Within ML-r²SCAN, Pt6Mg5Sb (space group Cmmm, #65) is found to have an E_form (SOC) of -0.76 eV per atom.